ML estimates:

According to ML-r²SCAN+U+rVV10 shifted to the HSE06 gap, Ce3CI5 (space group P-1) has an optical anisotropy Δn (589 nm) of 0.5.

According to ML-r²SCAN+rVV10 shifted to the HSE06 gap, HfZrTl2Te3O12 (space group P-1) has an optical anisotropy Δn (589 nm) of 0.13.

At the ML-r²SCAN shifted to the HSE06 gap level, Sr2LaCu2NbO8 (space group P-1) shows an optical anisotropy Δn (589 nm) of 0.4.

According to ML-r²SCAN+U, Hg2NiSiO5 (space group C2/m) has an optical anisotropy Δn (589 nm) of 0.25.

At the ML-r²SCAN+rVV10 shifted to the HSE06 gap level, C15H15Br2NO4 (space group P-1) shows an optical anisotropy Δn (589 nm) of 0.4.

According to ML-r²SCAN shifted to the HSE06 gap, Ca3HgTi4O12 (space group P42mc) has an optical anisotropy Δn (589 nm) of 0.024.

According to ML-r²SCAN shifted to the HSE06 gap, Cs2Cd2NpO6 (space group C2/m) has an optical anisotropy Δn (589 nm) of 0.11.

At the ML-r²SCAN shifted to the HSE06 gap level, LaAgCdP2 (space group P3m1) shows an optical anisotropy Δn (589 nm) of 0.23.

According to ML-r²SCAN+rVV10 shifted to the HSE06 gap, KCdSb (space group P4/nmm) has an optical anisotropy Δn (589 nm) of 0.4.

According to ML-r²SCAN+rVV10 shifted to the HSE06 gap, Ba4La2Cd3Se10 (space group Cmc21) has an optical anisotropy Δn (589 nm) of 0.06.

According to ML-r²SCAN+rVV10 shifted to the HSE06 gap, Cs5Rb2Na3Pt5Se10 (space group Imm2) has an optical anisotropy Δn (589 nm) of 0.6.

According to ML-r²SCAN+rVV10 shifted to the HSE06 gap, CsInSb3As (space group P1) has an optical anisotropy Δn (589 nm) of 0.9.